ML estimates for materials that may not exist (not first-principles results):

We ran ML-r2SCAN on Sc4TaNb3O16 in Pmm2, no. 25 and found that its formation energy is -3.37 eV/atom.
We ran ML-r2SCAN on LiZnIn3AgF9 in I-42m and found that its formation energy is -2.35 eV/atom.
We ran ML-r²SCAN+rVV10 on La3N2 in C2/m, no. 12 and found that its formation energy is -1.28 eV/atom.
We ran ML-r²SCAN+rVV10 on Se7H5Cl2NaN2O3 in P-1, no. 2 and found that its formation energy is -0.50 eV/atom.